Calculated results with some random noise added

m-hafnium(IV) oxide, Ca$_{\mathrm{Hf}}$-F$_{\mathrm{i}}$ complex by approximate HSE06 (remark: Ca_Hf–F_i(-1) can rearrange into a lower defect; the host may rearrange around Ca_Hf–F_i(-1); Ca_Hf–F_i can rearrange into a lower defect) -> (−/3−) level relative to the valence band maximum 2.79 eV
HfZrO$_{4}$ (hafnium zirconate) (space group Pc), Sc$_{\mathrm{Hf}}$-V$_{\mathrm{O}}$ complex, atomically ordered alloy by approximate HSE06 -> (+/0) level relative to the valence band maximum 4.67 eV